Estimated by a model fitted to DFT

Calculations on a film of orthorhombic NbB(010) on monoclinic Pt₅Se₄(001) with estimated r2SCAN+rVV10 yield an interfacial work of separation of 3.23 J m⁻².